1. Ta2NbFe2CoAg6 (P4mm): ML-r2SCAN meta-GGA Drude plasma energy ħΩ_p 3.47 eV
2. Ca3V11 (Immm): ML-r2SCAN meta-GGA Drude plasma energy ħΩ_p 1.95 eV
3. YCu3Ge2 (P63/mmc): ML-r2SCAN meta-GGA Drude plasma energy ħΩ_p 4.98 eV
4. MnZn$_{13}$ (Cmmm): ML-r2SCAN meta-GGA Drude plasma energy ħΩ_p 4.63 eV
5. ZrCr$_6$Ni$_{16}$Ge (P$\bar{6}$m2): ML-r2SCAN meta-GGA Drude plasma energy ħΩ_p 1.71 eV
6. NiCu$_2$Zn (P4/mmm): ML-r2SCAN meta-GGA Drude plasma energy ħΩ_p 5.95 eV
7. Li$_2$Co$_3$B$_2$ (Pbam): ML-r2SCAN meta-GGA Drude plasma energy ħΩ_p 2.54 eV
8. Ti$_2$Zn$_3$Ga$_3$Ni$_9$Ge$_9$ (P$\bar{6}$m2): ML-r2SCAN meta-GGA Drude plasma energy ħΩ_p 3.13 eV